Estimates, from a fitted model

For each compound: ML-estimated bandgap [eV]; ML-estimated Debye temperature θ_D [kelvin]; ML-estimated melting temperature [K]
BiSbTeO2 is 0.60 230 1000
RbCeSe1.96S0.04 [No. 166] is 2.33 200 1600
cesium platinum palladium chloride Cs2Pt0.25Pd0.75Cl6 is 1.90 140 720
cesium thallium chloride Cs0.8Tl0.2Cl is 5.29 130 790
EuHg3(SeCl3)2 is 2.72 140 730
Zn0.34Mn0.66Ga2Se4 is 2.46 240 1300
Li3Bi2Cl9 is 3.53 200 660
Al7O5F11 is 10.20 760 1500
Se2TlY is 1.54 190 1500
ZnAgPS2O2 is 3.37 280 1000
SbSe0.9S0.1I is 1.65 140 690
Cl0.4Ag1.6CrO4 is 1.72 230 850
potassium indium zirconium oxide K0.76In0.96Zr1.24O4 [No. 62] is 4.31 480 2000
copper gallium chromium oxide CuGa0.64Cr0.36O2 is 2.80 450 1700
cesium sodium holmium phosphide CsNa2HoP2 is 1.40 240 1300
K2.55Cs0.45CaHP2O8 is 7.18 380 1300
strontium mercury sulfide Sr2HgS5 is 2.35 230 1100
Cu1.67Ag0.33ZnSnS4 is 1.48 290 1200
OsSe1.2S0.8 is 1.53 370 1800
CaIr0.68Rh0.32O3 is 0.27 400 1700
Ba3Er2(SbS4)4 is 2.09 220 1200
NaZnBO3 [No. 2] is 3.12 420 1300
Cs3Bi1.1Sb0.9Br9 is 2.39 130 930
K1.75Ag0.25SnCl6 is 3.38 170 690